These calculated values have been blurred a little, so none is exact.

The short answer is that the approximate HSE06 binding energy (positive if they attract) (between neutral defects) for a Ge dopant on an In site complexed with a Mo dopant on an In site in bixbyite In2O3 is -0.57 eV.
Evaluating the hole barrier for AlAs(001) covered by PtSn (remark: this method failed its lab check) with approximate r2SCAN with HSE06 band edges gives about 1.5 eV.
Next is the interface between In0.5Al0.5As and the InP(001) substrate, where approximate r2SCAN puts the valence band offset (In0.5Al0.5As less InP) at about 0.09 eV.
System: Zn in place of Al or Ga at the interface of Al0.25Ga0.75N on GaN(0001) (2.85×10¹⁴ per cm²); functional: approximate r2SCAN; segregation energy (from the interior of Al0.25Ga0.75N): -0.1 eV.
For a system consisting of a P dopant on a Si site complexed with a P dopant on a Si site in sinoite (Si2N2O) (remark: some electrons of P_Si–P_Si(-4) may be the host's own; P_Si–P_Si(-4) may not be converged), the approximate HSE06 metastable transition level below conduction band (-3/-4) is 1.00 eV.
The entry for the Te-on-P substitutional defect at the interface of In0.5Al0.5P on (001)-oriented In0.5Ga0.5P (areal density 1.55 × 10¹⁴ cm⁻²) records the approximate HSE06 segregation energy (from the interior of In0.5Ga0.5P) as 0.03 eV.
What does approximate HSE06 + spin-orbit coupling give for the hole barrier from the first layer into the second of In0.625Al0.375As0.4375P0.5625/In0.875Ga0.125P on InP(001)? about 0.00 eV.
Method: approximate HSE06 + spin-orbit coupling; property: electron barrier from the first layer into the second; structure: the In0.1875Ga0.8125As0.625P0.375/Al0.1875Ga0.8125As interface on a (001) GaAs substrate; value: 0.18 eV.
System: β-Al1.5Ga0.5O3/β-Al1.25In0.25Ga0.5O3 on β-Al1.25In0.25Ga0.5O3(−201) (remark: this method failed a lab check: barrier for holes); functional: approximate dielectric-dependent hybrid + spin-orbit coupling; hole barrier from the first layer into the second: -0.1 eV.
With approximate r2SCAN, the solute-vacancy binding energy (positive if they attract) for diffusion of Au-site vanadium via Au vacancies in Au is about 0.11 eV.
For a F dopant on an O site complexed with a N dopant on an O site in rutile GeO2, approximate r2SCAN gives the binding energy (positive if they attract) (F_O(+1) + N_O(-1) → F_O–N_O(0)) as 0.74 eV.
Method: approximate r2SCAN; property: activation energy of diffusion; structure: diffusion of Co-site Mo via Co vacancies in hcp Co (P63/mmc, hexagonal); value: about 2.68 eV.
